# Learned estimates of DFT results (not calculations)

With ML-r²SCAN, we obtain for triclinic Zr2Ga2FeCoPd5 (P1) a magnetization of 0.133 T.